Machine-learning estimates, not calculations

Q: What does ML-predicted r²SCAN+rVV10 give for ZrMo2(110) [Fd-3m] on top of WS2(0001) [P63/mmc] (remark: this method failed a lab check: work of separation)?
A: The work of separation W_sep is 1.66 J m-2.

Q: What does ML-predicted r²SCAN+rVV10 give for Fe(110) [Im-3m] on top of PtCoO2(01-12) [R-3m]?
A: The work of separation W_sep is 3.47 J m-2.

Task: estimate the ML-predicted r²SCAN+rVV10 result for Pb(100) [Fm-3m] on top of CdS(110) [F-43m] (remark: this method failed a lab check: work of separation).
Answer: work of separation W_sep 0.49 J m-2

Q: What does ML-predicted r²SCAN+rVV10 give for Pt3Sn(111) on TaN(10−11) (ε-TaN structure) (remark: this method has passed no lab check, and failed one on pairs that react)?
A: The work of separation W_sep is 3.05 J m-2.

Task: estimate the ML-predicted r²SCAN+rVV10 result for VH2(111) [Fm-3m] on top of MoGe2(101) [Pnma].
Answer: work of separation W_sep 2.15 J m-2

Task: estimate the ML-predicted r²SCAN+rVV10 result for Pm-3m SrHg(100) on P-3m1 SiTe2(0001).
Answer: work of separation W_sep 1.82 J m-2

Q: What does ML-predicted r²SCAN+rVV10 give for NiB(110) [Cmcm] on top of SrS(100) [Fm-3m] (remark: this method failed a lab check: work of separation)?
A: The work of separation W_sep is 1.09 J m-2.

Task: estimate the ML-predicted r²SCAN+rVV10 result for VRh3(100) [Pm-3m] on top of ZnSiAs2(110) [I-42d] (remark: this method failed a lab check: work of separation).
Answer: work of separation W_sep 3.16 J m-2

Q: What does ML-predicted r²SCAN+rVV10 give for P-3m1 Sm2O2S(0001) on Amm2 BaTiO3(100)?
A: The work of separation W_sep is 1.59 J m-2.

Q: What does ML-predicted r²SCAN+rVV10 give for an Ir(111) coating on TiO2(100) (rutile type) (remark: this method failed a lab check: a work of adhesion's change between two substrates)?
A: The work of separation W_sep is 0.98 J m-2.

Q: What does ML-predicted r²SCAN+rVV10 give for V2C(111) [Pbcn] on top of GaSb(110) [F-43m] (remark: this method failed a lab check: work of separation)?
A: The work of separation W_sep is 2.42 J m-2.

Task: estimate the ML-predicted r²SCAN+rVV10 result for SrSi6N8(010) [Imm2] on top of Rb2S(111) [Fm-3m].
Answer: work of separation W_sep 0.38 J m-2